# Values estimated by a neural network for real and hypothetical materials (not calculations)

Formula; Space group; Theory; Electron band mass [m_0]
lithium scandium indium oxide Li2ScInO4; Cc, No. 9; ML-r2SCAN+U; 0.52
iridium silver fluoride IrAgF4; P42/nmc, No. 137; ML-r2SCAN+U; 0.62
thallium silver indium sulfide TlAg2InS4; I-4, No. 82; ML-r²SCAN; 0.101
Sr6GeSe3S5; P21, No. 4; ML-r²SCAN; 0.64
Cs2Na2La2Cd2ICl13; P21/c; ML-r2SCAN+rVV10; 10.3
C5H8LiNO4; P1, No. 1; ML-r2SCAN+rVV10; 5.9
Ca7TeBr12; R-3, No. 148; ML-r2SCAN+rVV10; 0.92
strontium calcium bismuth nitride SrCa2BiN; P4/mmm, No. 123; ML-r²SCAN; 0.184
In2TeS4; I4/m; ML-r2SCAN+rVV10; 0.33
rubidium cerium indium sulfide RbCeInS3; Cmcm, No. 63; ML-r2SCAN+rVV10; 22.8
Cu2Cr3TaS8; Cm; ML-r2SCAN+rVV10; 0.99
C4H4Cl3AgO6S; P21/c, No. 14; ML-r2SCAN+rVV10; 4.6
P8H7N3; Pbcn, No. 60; ML-r2SCAN+rVV10; 1.56
sodium calcium magnesium oxide Na2CaMgO3; P-1, No. 2; ML-r²SCAN; 0.43
Ca10Al6S13N30; P1; ML-r²SCAN; 3.6
barium strontium tungsten oxide Ba2SrWO6; C2/c, No. 15; ML-r²SCAN; 0.96
TlLaGa4I8; I-4; ML-r2SCAN+rVV10; 2.37
SrCeZnAgS4; Pbca; ML-r²SCAN; 10.6
scandium gallium sulfide Sc3GaS6; R3, No. 146; ML-r²SCAN; 0.84
RbRuO4; P1; ML-r²SCAN; 12.2
K3Bi; P63cm; ML-r2SCAN+rVV10; 0.118
strontium manganese oxide Sr2MnO4; P4mm, No. 99; ML-r²SCAN; 0.45
Co2Pt3O8; R-3m; ML-r2SCAN+U; 1.48
Sr12Nb6TlSeO31; P1, No. 1; ML-r²SCAN; 8.5
CdSnS2; I-42d; ML-r²SCAN; 0.42
cesium scandium bromide Cs2ScBr5; P4/mmm, No. 123; ML-r2SCAN+rVV10; 3.2
RbEuCrCl6; P312; ML-r2SCAN+U+rVV10; 7.7
KNd2AgSe4; Cmcm; ML-r2SCAN+rVV10, without spin-orbit coupling, over all directions; 0.69
RbCs2Na3Br6; C2/m; ML-r2SCAN+rVV10; 0.36
As2Te3O11; P-1, No. 2; ML-r2SCAN+rVV10; 1.29
Ba2SrLa3Ga3O12; P212121, No. 19; ML-r²SCAN; 0.94
BaMo2O4(PO4)2; P21/c; ML-r²SCAN; 10.4